Crystal, Space group, Case, Functional, Remark, Result
tetragonal MnCuAl2 intermetallic, P4/mmm, (110)-oriented surface, ML-DFT (r2SCAN), -, electron work function 4.49 eV
Mo–AlN(0001) interface, -, -, ML-DFT (r2SCAN), -, interfacial energy σ 2.90 J/m2
hexagonal Zn6InSn2 intermetallic, P-62m, -, ML-DFT (r2SCAN), -, B0 59 GPa
AlGdO3, P63cm, interstitial O, ML-r2SCAN with HSE06 band edges, further charges may be stable, ε(+/0) − Ev 0.84 eV
amorphous Ga0.06Ge0.1As0.27Se0.57, -, -, an ML model of a learned potential, -, mass density (ρ) 4.28 g/cm3
WPt12Ga3, P4/mmm, -, ML-DFT (r2SCAN), -, predicted bandgap energy 0.00 eV
P2/c ScNbO4(010) on P42/mnm SnO2(110), -, -, ML-r2SCAN+rVV10 with HSE06 band edges, -, valence band discontinuity ΔEv (positive if higher in ScNbO4) 0.01 eV
orthorhombic lithium barium antimonide (LiBaSb), Pnma, -, ML-DFT (r2SCAN), -, B0 30.7 GPa
monolayer Bi2Se3 on ZrC(100), -, -, ML-r2SCAN+rVV10 with HSE06 band edges, this method failed a lab check, ΦBn -0.85 eV
triclinic Mn4Lu3CaSrNaK2O16, P-1, -, ML-hybrid DFT (HSE06), -, predicted bandgap energy 1.94 eV
trigonal ZnCdMgAsP, P3m1, P_{Cd} defect, ML-hybrid DFT (HSE06), further charges may be stable, ε(+/0) − Ev 0.71 eV
Pb0.5Ca0.5ZrO3/CaHf0.25Zr0.75O3 heterojunction on a (001) PbHf0.5Ti0.5O3 substrate, -, -, an ML model of a dielectric-dependent hybrid with spin–orbit coupling, this method failed a lab check, conduction band discontinuity ΔEc (positive if higher in CaZr0.75Hf0.25O3) 0.39 eV
In0.25Ga0.75As/GaAs0.5625Sb0.4375 on InAs(001), -, -, ML-HSE06 with spin–orbit coupling, this method failed a lab check, conduction band discontinuity ΔEc (positive if higher in GaAs0.5625Sb0.4375) 0.31 eV
tetragonal Cu4Sr2Ge3Sb, P-4m2, -, ML-DFT (r2SCAN), -, intraband plasma frequency 4.87 eV
cubic terbium gadolinium antimonide (Tb2GdSb3), Fm-3m, -, ML-DFT (r2SCAN), -, elastic shear modulus 39.5 GPa
NaAsB, P-6m2, -, ML-DFT (r2SCAN), -, B0 50.5 GPa
amorphous Si0.61Ba0.39O1.61, -, -, ML-r2SCAN+rVV10, a learned potential made the glass, ΔEf -3.16 eV/atom
tetragonal Sr3SiO5, P4/ncc, -, ML-r2SCAN0, -, static dielectric constant κ 12.6
TiAl2 on GaP(001), -, -, ML-DFT (r2SCAN), -, interfacial energy σ 0.72 J/m2
cubic rubidium zinc fluoride (RbZn2F6), F-43m, -, ML-DFT (r2SCAN), -, predicted bandgap energy 0.00 eV
cubic Sr3Mn4Pb4 intermetallic, I-43m, -, ML-DFT (r2SCAN), -, ΔEf -0.29 eV/atom
Au2Ga–Ge(111) interface, -, -, ML-r2SCAN with HSE06 band edges, this method failed a lab check, ΦBn 0.71 eV
I4/mcm Hf2Si(101) on Fm-3m ScAs(100), -, -, ML-r2SCAN+rVV10, this method failed a lab check, work of interfacial separation 2.01 J/m2
Mo12Al3Si, Pmmm, -, "ML-r2SCAN, from the Fermi surface", -, mean plasma energy ħω_p 4.44 eV
cubic Al(111) contact on tetragonal MgF2(101), -, -, ML-r2SCAN+rVV10 with HSE06 band edges, this method failed a lab check, ΦBn 2.59 eV
amorphous Si0.61Al0.31Sr0.08O1.76, -, -, ML-hybrid DFT (HSE06), a learned potential made the glass, predicted bandgap with tail states 5.69 eV
ZnPb2, I4/mcm, (001) surface, ML-DFT (r2SCAN), -, specific surface energy 0.34 J/m2
amorphous Al0.56Sr0.23W0.21O1.7, -, -, ML-r2SCAN+rVV10, a learned potential made the glass, mass density (ρ) 4.39 g/cm3
triclinic nickel aluminum molybdenum oxide (NiAlMo2O8), P1, -, ML-r2SCAN+U, -, average electron effective mass 8.5 m0
triclinic GdLa2H3S6, P-1, -, ML-DFT (r2SCAN), -, B0 37.4 GPa
tetragonal Pt2Pd6Al4Nb12Ti3, P4/mmm, -, ML-DFT (r2SCAN), -, B0 180 GPa
rhombohedral La2Pd6Al intermetallic, R-3m, (01-111)-oriented surface, ML-RPBE, -, hydrogen adsorption energy calculated with the RPBE functional -0.44 eV